Ga1 Ge1 Hg1 S4 (I-4), neutral S monovacancy, S-rich conditions by ML-DFT-r2SCAN → formation enthalpy 1.09 eV